Compound  Symmetry  Method  Result
ZnCaSrAsP  Cmc2<sub>1</sub>, orthorhombic  ML-r²SCAN  bulk modulus 52 GPa
Ru<sub>3</sub>CoTh<sub>10</sub>CN<sub>3</sub>  Pbam, orthorhombic  ML-r²SCAN  plasma frequency 2.2 eV